## monolayer BiOBr on NiSi2(111)
ML-r²SCAN+rVV10 results
work of adhesion W_adh for rigid separation: 0.27 J m⁻²

## RhPdSn (space group P63/mmc)
ML-r2SCAN results
predicted VBM–CBM gap: 0.00 eV

## Bi2O3–La2O3–WO3–TeO2 glass (37.4 mol% Bi2O3, 25.2 mol% La2O3, 26 mol% WO3, 11.4 mol% TeO2)
ML-r²SCAN+rVV10 results
remark: a learned potential made the glass
mass density (ρ): 7.16 g/cm³

## V(110) on SiO2(111) (α-cristobalite structure)
ML-r²SCAN+rVV10 with HSE06 band edges results
Schottky barrier height for electrons: 3.70 eV